In0.0625Al0.9375P/ZnSe on Ge(110) / ML-HSE06 + SOC (remark: this method failed a lab check) / valence band offset (In0.0625Al0.9375P relative to ZnSe) 0.18 eV
cubic LiBr(100)/tetragonal Cu2CdSiTe4(001) junction / ML-r2SCAN+rVV10 (remark: this method failed a lab check) / ideal work of separation 0.30 J m-2
Cs4Rb4TeAsP in P-1 / ML-r2SCAN+rVV10 / estimated band gap 0.53 eV
Sr5IrZn4 in P4/mmm / ML-DFT (r2SCAN) / ΔE_f -0.15 eV atom⁻¹